According to ML-r2SCAN+rVV10 with HSE06 band edges, CsCl-type YbPd (111) deposited on orthorhombic SrGa<sub>2</sub>Te<sub>4</sub> (010) (remark: this method failed a lab check) has an n-type Schottky barrier height of -0.19 eV.